| compound | space group | case | theory | remark | result |
|---|---|---|---|---|---|
| TaFe2 | Fd-3m | (111) surface | ML-DFT (r2SCAN) | - | surface energy γ 2.98 J/m² |
| Ta2Pt9Ag | P4/mmm | Pt migration by the vacancy mechanism, path: the easiest | ML-r²SCAN on a learned potential's paths | - | migration barrier 1.60 eV |
| Ga₂O₃-GeO₂-WO₃ glass (38.5 mol% GeO₂ and 13.3 mol% WO₃, balance Ga₂O₃) | - | - | ML-r²SCAN+rVV10 | a learned potential made the glass | formation energy relative to the pure elements -1.93 eV/atom |
| SrPtSn₂Si | I4mm, #107 | - | ML-DFT (PBEsol) | - | ΔEf -0.64 eV/atom |
| Tl3HgW4O14 | R-3m | (10-14) surface | ML-DFT (r2SCAN) | - | surface energy γ 0.67 J/m² |
| (0001) BaS surface | P6₃/mmc, #194 | - | ML-r²SCAN+rVV10 | - | valence band maximum below the vacuum level 4.32 eV |
| Nb3Ir on AlN(0001) | - | - | ML-r²SCAN with HSE06 band edges | this method failed a lab check | n-type barrier height 2.68 eV |
| CdSiAs₂ | I4̄2d, #122 | Cd diffusion via vacancies, ion charge: 2, path: the easiest | ML-r²SCAN on a learned potential's paths | - | migration barrier 0.81 eV |